Neural-network predictions for known or invented materials.

ordered Sc2CSe0.5S0.5 (P-6m2), (20-21)-oriented surface by an ML model of the study of adsorption in HSE06 (starting from r²SCAN's structures) => energy of hydrogen adsorption with the Heyd–Scuseria–Ernzerhof (HSE06) functional -0.98 eV
Mg2BeZnTe3Se (P31m), missing Mg atom (V(Mg)) by ML-DD-RSH-CAM (remark: further charges may be stable) => trap level Et − Ev (0/−1) 0.80 eV
Fd-3m germanium(111) on top of Fdd2 Ba3P4(110) by ML-r²SCAN+rVV10 with HSE06 band edges => barrier height for holes going from the film to the substrate 0.53 eV
CsInGa3Sn3 (P4/mmm) by ML-r2SCAN meta-GGA => intrinsic resistivity at 300 K 30.1 μΩ cm
titanium diselenide contact to molybdenum disulfide monolayer by ML-r²SCAN+rVV10 with HSE06 band edges (remark: this method failed a lab check) => barrier height ΦBn 1.24 eV
BaO2·8H2O (C2/c), neutral missing O atom (V(O)), under oxygen-rich conditions by ML-HSE06 hybrid DFT => formation energy E_f 2.87 eV
Ra3Nd2S6 (I4/mmm), missing S atom (V(S)), at the defect's most favorable μ limit by ML-r²SCAN with HSE06 band edges (remark: further charges may be stable) => midgap formation energy -1.04 eV
BaCu3NbO5 (P1) by ML-r2SCAN meta-GGA => effective mass (holes) 2.63 m_e
AuGa gate on a-HfO2 by ML-r2SCAN meta-GGA (remark: a learned potential made the glass) => work of adhesion Wad for rigid separation 1.02 J/m^2
CaMn5P3 (Cmcm), (010)-oriented surface by ML-r2SCAN meta-GGA => E_ads(H) from r2SCAN -0.49 eV
BaTiO3 (R3m), (11-20)-oriented surface, from the bulk band edges by ML-HSE06 hybrid DFT => ionisation energy 6.94 eV
Ta2Al3 (Amm2), (001)-oriented surface by ML-r2SCAN meta-GGA => electron work function 4.22 eV
Ca2Nd2NiMnO8 (P21), at 300 K by ML-r2SCAN meta-GGA => monoisotopic lattice thermal conductivity 3.13 W/(m K)
Fm-3m magnesium oxide (100) on top of I-42d copper gallium diselenide (101) by ML-r²SCAN+rVV10 with HSE06 band edges => barrier height for holes going from the film to the substrate -1.60 eV
Mn3Ti3Si2O16 (Cm) by ML-r²SCAN+U => estimated VBM–CBM gap 1.92 eV
Bi3Y5O12 (P1) by ML-r2SCAN meta-GGA => effective mass (holes) 4.5 m_e